Estimated by a model fitted to DFT

CoAl (110)/sinoite-structured Si2N2O (010) interface by ML-predicted r2SCAN+rVV10 (remark: this method failed its lab check) -> work of separation 2.14 J m⁻²
fcc Co (110) on a trigonal Li2CeP2 (0001) substrate by ML-predicted r2SCAN+rVV10 (remark: this method failed a lab check: work of separation) -> work of separation 2.17 J m⁻²
tetragonal CoSn2 (110) on an orthorhombic TlI (010) substrate by ML-predicted r2SCAN+rVV10 (remark: this method failed a lab check: work of separation) -> work of separation 0.46 J m⁻²
tetragonal CrO2 (110) on a hexagonal TaB2 (10-11) substrate by ML-predicted r2SCAN+rVV10 -> work of separation 1.89 J m⁻²